Predictions of a model fitted to DFT for known or invented materials.

Cs4P9Rb8 (Cmcm), point defect Va_Cs by ML-r2SCAN with HSE06 band edges (remark: further charges may be stable) → trap level Et − Ev (0/−1) 0.3 eV
ZrSiO4 (I41/amd), Zn on Si's site by ML-PBE0 (remark: further charges may be stable) → trap level Et − Ev (0/−1) 1.4 eV
rubidium hexachloroplatinate(IV) (Rb2PtCl6) (Fm-3m), point defect S_Cl by ML-r2SCAN+rVV10 with HSE06 band edges (remark: further charges may be stable) → trap level Et − Ev (0/−1) 3.0 eV
Be2HgSe4Zn (I-42m), point defect Va_Zn by ML-DD-RSH-CAM (remark: further charges may be stable) → trap level Et − Ev (0/−1) 0.8 eV
BaMg2Bi2 (P-3m1), N on Bi's site by ML-HSE06 (remark: further charges may be stable) → trap level Et − Ev (0/−1) 1.1 eV
CdHg2S2Se (Imm2), point defect As_Se by ML-r2SCAN+rVV10 with HSE06 band edges (remark: further charges may be stable) → trap level Et − Ev (0/−1) 0.4 eV
Al2GaP3 (Cc), point defect P_Ga by ML-HSE06 (remark: further charges may be stable) → trap level Et − Ev (0/−1) 2.2 eV
AsIrSe (P213), point defect Va_Ir by ML-HSE06 (remark: further charges may be stable) → trap level Et − Ev (0/−1) 1.1 eV
Bi2O9Y4 (P21/c), point defect Hf_Bi by ML-r2SCAN with HSE06 band edges (remark: further charges may be stable) → trap level Et − Ev (0/−1) 3.0 eV
orthorhombic CsSmMgSe3 (Cmcm, No. 63), substitutional Fe impurity at the Sm site by ML-HSE06 (remark: further charges may be stable; 4f levels left out) → trap level Et − Ev (0/−1) 1.2 eV
AlGaMg2Se4 (I-42m), point defect F_Se by ML-r2SCAN with HSE06 band edges (remark: further charges may be stable) → trap level Et − Ev (0/−1) 1.5 eV
AgAlMg2Te4 (I-42m), point defect Va_Al by ML-r2SCAN+rVV10 with HSE06 band edges (remark: further charges may be stable) → trap level Et − Ev (0/−1) 1.0 eV
ordered Hf0.875Zr0.125O2 (P-1), point defect Nb_Zr by ML-r2SCAN with HSE06 band edges (remark: further charges may be stable) → trap level Et − Ev (0/−1) 4.3 eV
magnesium diselenite (MgSe2O5) (Pbcn), point defect F_O by ML-DD-RSH-CAM (remark: further charges may be stable) → trap level Et − Ev (0/−1) 3.6 eV
Ca3(TeO3)2Br2 (Pma2), Sb on O's site by ML-HSE06 (remark: further charges may be stable) → trap level Et − Ev (0/−1) 2.9 eV
O11P2W2 (Pnma), point defect Tm_W by ML-r2SCAN with HSE06 band edges (remark: further charges may be stable; 4f levels left out) → trap level Et − Ev (0/−1) 2.3 eV
Na2Pr2SnMoO9 (P21/c), N on O's site by ML-HSE06 (remark: further charges may be stable; 4f levels left out) → trap level Et − Ev (0/−1) 1.8 eV
O8P2RbV (P21/c), point defect Y_V by ML-HSE06 (remark: further charges may be stable) → trap level Et − Ev (0/−1) 1.8 eV
Zr2N2S (P-3m1), In on Zr's site by ML-HSE06 (remark: further charges may be stable) → trap level Et − Ev (0/−1) 0.0 eV
BiIn2LiSe3Te2 (P21), point defect Mg_In by ML-HSE06 (remark: further charges may be stable) → trap level Et − Ev (0/−1) 0.1 eV
yttrium pyrosilicate (Y2Si2O7) (C2/m), point defect Nb_Si by ML-HSE06 (remark: further charges may be stable) → trap level Et − Ev (0/−1) 5.5 eV
AlN (P63mc), Be on Al's site by ML-DD-RSH-CAM (remark: further charges may be stable) → trap level Et − Ev (0/−1) 1.8 eV
B3Li6LuO9 (P21/c), point defect Va_Li by ML-r2SCAN with HSE06 band edges (remark: further charges may be stable) → trap level Et − Ev (0/−1) 1.6 eV
BiCa3P (R-3c), point defect Nb_Bi by ML-DD-RSH-CAM (remark: further charges may be stable) → trap level Et − Ev (0/−1) 1.0 eV
LaAcO2(O2) (Cm), interstitial O by ML-r2SCAN with HSE06 band edges (remark: further charges may be stable) → trap level Et − Ev (0/−1) 1.6 eV
SSb4Se2Te3 (P63), point defect Al_Sb by ML-r2SCAN with HSE06 band edges (remark: further charges may be stable) → trap level Et − Ev (0/−1) 0.7 eV
As2S2Se (P21/c), point defect N_As by ML-HSE06 (remark: further charges may be stable) → trap level Et − Ev (0/−1) 1.4 eV
O17V2W4 (P2/m), point defect Va_V by ML-HSE06 (remark: further charges may be stable) → trap level Et − Ev (0/−1) 1.4 eV
Ca5O11Sn3 (P-1), point defect O_i by ML-HSE06 (remark: further charges may be stable) → trap level Et − Ev (0/−1) 2.6 eV
gittinsite (CaO7Si2Zr), point defect Rb_Ca by ML-DD-RSH-CAM (remark: further charges may be stable) → trap level Et − Ev (0/−1) 2.5 eV
Ag4Se4Si (Cm), point defect Va_Ag by ML-r2SCAN with HSE06 band edges (remark: further charges may be stable) → trap level Et − Ev (0/−1) 0.1 eV
indium(III) phosphide (InP) (P63mc), point defect Mg_In by ML-r2SCAN+rVV10 with HSE06 band edges (remark: further charges may be stable) → trap level Et − Ev (0/−1) 0.0 eV